According to ML-r2SCAN meta-GGA, Zn4BiGaO7 [P63/mmc] has a static dielectric constant κ of 15.8. At the ML-r²SCAN+U level, a (21-1) slab of Sn<sub>3</sub>CoMnBa<sub>2</sub>O<sub>10</sub> [C2/c, #15] (from the bulk band edges) shows an ionization potential (IP) of 4.84 eV. At the ML-r²SCAN+rVV10 level, HfO<sub>2</sub>(001) (baddeleyite structure) with a Tl(0001) overlayer (remark: this method failed a lab check) shows a separation work of 0.54 J/m2. At the ML-r2SCAN meta-GGA level, a neutral Te monovacancy (V<sub>Te</sub>) in CuBe<sub>2</sub>GaTe<sub>4</sub> (copper beryllium gallium telluride) [I-4, #82] (Te-rich conditions) shows a defect formation energy of 3.17 eV. At the ML model of a learned potential level, non-crystalline Si<sub>0.63</sub>Mg<sub>0.37</sub>O<sub>1.63</sub> shows a ρ of 2.46 g/cm3. According to ML-r2SCAN meta-GGA, Ag<sub>3</sub>Sn on top of AlGaSb<sub>2</sub>(001) has an interface energy E<sub>int</sub> of 0.53 J/m2. According to ML-r2SCAN meta-GGA, Ca<sub>2</sub>Na<sub>2</sub>C<sub>5</sub>O<sub>13</sub> [P-1, #2] has a high-frequency dielectric constant ε<sub>∞</sub> (r2SCAN) of 2.42. According to ML-r²SCAN+rVV10, non-crystalline La<sub>0.8</sub>Zr<sub>0.17</sub>Ta<sub>0.03</sub>O<sub>1.615</sub> (remark: a learned potential made the glass) has a ρ of 6.19 g/cm3.